Estimates, from a fitted model

Here, PtC12Cl2N4 has an ML-estimated refractive index of 1.76.